Estimated by a model fitted to DFT

Within surrogate r2SCAN+rVV10, Al(111) deposited on BeO(11−20) (wurtzite structure) (remark: this method failed a lab check: a work of adhesion's change between two substrates) is found to have a work of separation of 0.45 J/m².
Within surrogate r2SCAN+rVV10, Pm-3m ZrRh3(111) on Pm-3m NdHg(111) is found to have a work of separation of 3.24 J/m².
Within surrogate r2SCAN+rVV10, Pd(001) on SrHfO3(001) (orthorhombic perovskite structure) (remark: this method failed a lab check: a work of adhesion's change between two substrates) is found to have a work of separation of 1.5 J/m².
P63/mmc AuSn(0001) on Pnma NaMgF3(001) was studied in surrogate r2SCAN+rVV10 (remark: this method failed a lab check: work of separation), where its work of separation equals 0.29 J/m².